* Zr<sub>2</sub>Pd contact on Ge(110): ML-r²SCAN with HSE06 band edges (remark: this method failed a lab check) E<sub>c</sub> − E<sub>F</sub> at the interface 0.53 eV
* Ba<sub>2</sub>Al<sub>4</sub>Au<sub>4</sub>Se<sub>6</sub>S<sub>5</sub> in P-1: ML-r2SCAN r2SCAN electronic dielectric constant 5.90